ML-r2SCAN gives Sr3La3Ni16Pd8C6 (P6/mmm) a longitudinal elastic wave velocity (v_l) of 5.10 km/s. ML-r2SCAN predicts that Al3CoHf2 (P63/mmc, no. 194) has an ε″ (interband, 1.25 eV) of 27.8. ML-r²SCAN+rVV10 gives ZnBa3Se4 (P4/mmm, no. 123) a phonon contribution to the Helmholtz free energy (T = 200 K) of -19.0 meV per atom. ML-HSE06 gives Zr substituting for Sn (Zr(Sn)) in tin diselenide (Pbca, no. 61) (remark: further charges may be stable) a (0/-) level's depth below the conduction band minimum of 0.12 eV.